Estimates, from a fitted model

For each compound: ML-estimated fundamental band gap [eV]; ML-estimated high-frequency dielectric constant; ML-estimated heat of formation [eV/atom]; ML-estimated modulus of rigidity [GPa]; ML-estimated volume per atom [Å³/atom]
C0.97Co0.03: 3.05 6.0 0.08 140 8.56
rhombohedral Fe1.99Co0.01O3 (No. 167): 2.15 6.9 -1.71 80 10.05
SnCr2Cs4I11Cl: 1.14 5.0 -1.14 7.2 40.9
EuFe0.97Co0.03O3 (Pnma): 1.98 6.1 -2.65 78 11.57
Ag2.96AsNa0.04O4: 1.73 4.1 -0.82 14 14.44
PbSnSe2: 0.23 25 -0.46 25 27.7
Gd0.2Y0.8BO3: 6.54 3.3 -3.45 68 11.26
rhombohedral Ag3As0.2Sb0.8S3 (No. 161): 1.96 7.8 -0.19 6.9 21.8
Ca5Si2.97Ge0.03: 1.08 13 -0.57 29 27.3
VKS2: 1.01 5.7 -1.28 25 21.5
MnSb2Se3.2O0.8: 0.93 11 -0.62 13 24.6
AgAsS4Tl2: 1.88 7.1 -0.23 11 25.1
Ca4.6Ba0.4Te4Se: 3.33 5.7 -1.96 26 31.6
MgBaSe2: 3.19 5.1 -1.90 23 28.7
InBi3Ge2Se8: 0.73 17 -0.39 20 26.3
Ag0.245Li0.105Sb0.55F2: 4.10 2.7 -2.20 11 15.47
BaBe1.2Zn0.8P2: 1.18 9 -0.81 42 19.87
Cs1.88Rb0.12HfCl6: 5.51 2.8 -2.35 7.4 31.2
Zn0.9Cu0.1I2O6: 2.91 3.7 -0.66 17 14.83
Eu2Si2O2: 0.75 10 -2.18 51 18.37
Zn0.9Cd0.1Sb: 0.57 20 -0.09 30 25.1
AgCu2SbS4: 1.01 10 -0.26 21 20.8
Zn0.3Cd2.7As2: 0.28 15 -0.14 21 24.6
Cs2AgBi0.09Fe0.91Br6: 1.52 4.5 -1.28 9 32.2
La2Zn0.7Co3.3O7: 2.11 4.8 -2.27 53 12.34
Ag2SrGeO4: 2.13 4.1 -1.64 23 14.58
Cs3Sb1.4Bi0.6Cl9: 2.81 3.7 -1.59 7.6 33.4
RuSi0.42Ge0.58: 0.19 28 -0.49 90 13.55
LiCa0.97Sr0.03As: 1.80 7.8 -1.15 39 20.9
TlBaCs2Sb3S7: 2.04 5.8 -0.91 11 30.8
LiSi2P3: 2.10 8 -0.46 40 18.78
BaTa0.24Nb5.76O16: 3.38 5.3 -2.95 54 13.09